These calculated values have been blurred a little, so none is exact.

What does approximate r2SCAN with HSE06 band edges give for the Schottky barrier Φn of VIr on Ge(110) (remark: this method failed its lab check)? about 0.8 eV.
With approximate r²SCAN, the solute–vacancy binding energy Eb (Eb > 0 for attraction) for migration of the Au_Cu–V_Cu pair in Cu (No. 225, fcc) is 0.1 eV.
Approximate r²SCAN | interstitial Cu diffusion in HfO2 (No. 29, polar orthorhombic, +2 charge state, unpaired electrons: 1) | energy barrier for migration along [0 0 1] | about 1.56 eV
Method: approximate r²SCAN; property: (4+/2+) charge transition level above the VBM; structure: a C substitutional on N adjacent to a C substitutional on N in hexagonal GaN (remark: C_N–C_N(+4) may not be converged; the host may rearrange around C_N–C_N(+4)); value: 0.36 eV.
